{"compound": "Cd2O4Y", "space_group": "C2/c, no. 15", "method": "ML-r2SCAN", "widest phonon gap [cm-1]": 20}
{"compound": "CuInRaSe3", "space_group": "P2_1/m, no. 11", "method": "ML-r2SCAN+rVV10", "widest phonon gap [cm-1]": 0}
{"compound": "Pd2ScSi2", "space_group": "I4/mmm, no. 139", "method": "ML-r2SCAN", "widest phonon gap [cm-1]": 112}
{"compound": "Cl12Cs2Rb2RuW", "space_group": "Fm-3m, no. 225", "method": "ML-r2SCAN+U+rVV10", "widest phonon gap [cm-1]": 49}
{"compound": "Ga2ZrO5", "space_group": "P-1", "method": "ML-r2SCAN", "widest phonon gap [cm-1]": 5}
{"compound": "AcS4Sn", "space_group": "P4mm, no. 99", "method": "ML-r2SCAN+rVV10", "widest phonon gap [cm-1]": 54}
{"compound": "CF5O3Ra2Y", "space_group": "P2_1/c, no. 14", "method": "ML-r2SCAN", "widest phonon gap [cm-1]": 374}
{"compound": "Ba3Sr3O8", "space_group": "Ama2", "method": "ML-r2SCAN", "widest phonon gap [cm-1]": 292}
{"compound": "O37Pb7Sr3W2Zn14", "space_group": "P4_122, no. 91", "method": "ML-r2SCAN", "widest phonon gap [cm-1]": 26}
{"compound": "ClPdW", "space_group": "Pnma, no. 62", "method": "ML-r2SCAN", "widest phonon gap [cm-1]": 18}
{"compound": "GaMoO3", "space_group": "P2_1/m, no. 11", "method": "ML-r2SCAN+U", "widest phonon gap [cm-1]": 19}
{"compound": "GeMg2S4", "space_group": "P4_122, no. 91", "method": "ML-r2SCAN", "widest phonon gap [cm-1]": 1}